Estimates for ideal, clean interfaces

TaSe3(001)/Mg3P2(110) interface by ML-predicted r2SCAN+rVV10 (remark: this method failed a lab check: work of separation) -> work of separation 0.67 J/m2
ZrSi(010)/IrSi(101) interface by ML-predicted r2SCAN+rVV10 -> work of separation 2.91 J/m2
SrP(10-10)/Sb2Se3(100) interface by ML-predicted r2SCAN+rVV10 -> work of separation 0.79 J/m2
TaRu(110)/TaGe2(0001) interface by ML-predicted r2SCAN+rVV10 -> work of separation 4.08 J/m2